Machine-learning estimates, not calculations

GaSb(100) covered by YH₂(111) was studied in surrogate r2SCAN+rVV10 (remark: this method failed a lab check: work of separation), where its ideal work of separation (W_sep) equals 1.25 J/m².
LiNbO₂(0001) covered by Pd₂Ge(11-21) was studied in surrogate r2SCAN+rVV10 (remark: this method failed a lab check: work of separation), where its ideal work of separation (W_sep) equals 1.15 J/m².
Pnnm CuSe2(010) on P21/c MoO2(10-1) was studied in surrogate r2SCAN+rVV10, where its ideal work of separation (W_sep) equals 0.87 J/m².
P63/mmc Tc(10-10) on Pn-3m SiC2N4(110) was studied in surrogate r2SCAN+rVV10 (remark: this method failed a lab check: work of separation), where its ideal work of separation (W_sep) equals 0.81 J/m².
Pm-3m YB6(110) on P21/c Ca3WO6(10-1) was studied in surrogate r2SCAN+rVV10 (remark: this method failed a lab check: work of separation), where its ideal work of separation (W_sep) equals 2.01 J/m².
Fm-3m YP(100) on I4/mmm PbF4(001) was studied in surrogate r2SCAN+rVV10 (remark: this method failed a lab check: work of separation), where its ideal work of separation (W_sep) equals 3.03 J/m².
Within surrogate r2SCAN+rVV10, Ti₈C₅(01-12) covered by Co₂FeSi(100) is found to have an ideal work of separation (W_sep) of 4.28 J/m².
Within surrogate r2SCAN+rVV10, TaN(10-11) [P-62m] covered by MnSb(10-11) is found to have an ideal work of separation (W_sep) of 2.14 J/m².
ErSb(100) covered by Nb₃Si₂(100) was studied in surrogate r2SCAN+rVV10, where its ideal work of separation (W_sep) equals 2.06 J/m².
Si(111) covered by Zn(0001) was studied in surrogate r2SCAN+rVV10 (remark: this method failed a lab check: work of separation), where its ideal work of separation (W_sep) equals 1.81 J/m².
Im-3m Nb(110) on Pnma YScO3(001) was studied in surrogate r2SCAN+rVV10 (remark: this method failed a lab check: work of separation), where its ideal work of separation (W_sep) equals 2.22 J/m².
Ni(111) covered by LaSn₃(100) was studied in surrogate r2SCAN+rVV10, where its ideal work of separation (W_sep) equals 2.92 J/m².
Within surrogate r2SCAN+rVV10, AgInS₂(110) covered by Nb₄O₅(100) (remark: this method failed a lab check: work of separation) is found to have an ideal work of separation (W_sep) of 2.08 J/m².
I4/mcm CoSn2(110) on R-3m RbErS2(10-14) was studied in surrogate r2SCAN+rVV10 (remark: this method failed a lab check: work of separation), where its ideal work of separation (W_sep) equals 0.66 J/m².
Within surrogate r2SCAN+rVV10, Na(110) covered by HfB₂(10-11) is found to have an ideal work of separation (W_sep) of 1.39 J/m².
Within surrogate r2SCAN+rVV10, NbPd₃(001) covered by La₂BiO₂(101) is found to have an ideal work of separation (W_sep) of 2.51 J/m².